These calculated values have been blurred a little, so none is exact

## 4H-SiC, complex of a B atom occupying a Si lattice site and a Ga atom occupying a Si lattice site
approximate DFT-HSE06 results
pair binding energy (energy cost of separating the pair) for B$_{\mathrm{Si}}^{-}$ + Ga$_{\mathrm{Si}}^{-}$ → (B$_{\mathrm{Si}}$-Ga$_{\mathrm{Si}}$)$^{2-}$: -0.94 eV